Estimated by a model fitted to DFT

ML-predicted HSE06 hybrid DFT gives substitutional Y on the Si site complexed with substitutional C on the O site (Y_Si–C_O) in α-quartz SiO₂ in P3₂21, no. 154 (remark: shallow levels aren't counted) a (2-/3-) CTL below the CBM of 1.63 eV.
ML-HSE06 hybrid DFT predicts that substitutional Mo on the Al site complexed with antisite Al on the O sublattice (Mo_Al–Al_O) in rhombohedral AlLaO₃ in R-3c, no. 167 (remark: shallow levels aren't counted) has a (2+/+) CTL below the CBM of 2.15 eV.
ML-HSE06 hybrid DFT predicts that substitutional Sr on the Ga site complexed with substitutional Li on the Ga site (Sr_Ga–Li_Ga) in GaN (remark: shallow levels aren't counted) has a (0/2-) CTL below the CBM of 1.82 eV.
estimated HSE06 hybrid DFT gives substitutional Na on the Ga site complexed with substitutional Hf on the Ga site (Na_Ga–Hf_Ga) in β-Ga₂O₃ (remark: shallow levels aren't counted) a (2+/+) CTL below the CBM of 3.9 eV.